Surrogate-model predictions

{"formula": "Fm-3m YB12(111)/Im-3m Mo(111) stack", "xc": "ML-predicted r²SCAN+rVV10", "work of separation (WoS) [J m-2]": 5.09}
{"formula": "P-3m1 TiTe2(0001)/Fm-3m Mg2Si(111) stack", "xc": "ML-predicted r²SCAN+rVV10", "remark": "this method failed a lab check: work of separation", "work of separation (WoS) [J m-2]": 0.69}
{"formula": "Fddd TiGe2(111)/P4/mbm RbAlF4(100) stack", "xc": "ML-predicted r²SCAN+rVV10", "remark": "this method failed a lab check: work of separation", "work of separation (WoS) [J m-2]": 0.29}
{"formula": "R-3m MoB2(10-11)/P63/mmc Tc(10-10) stack", "xc": "ML-predicted r²SCAN+rVV10", "work of separation (WoS) [J m-2]": 5.11}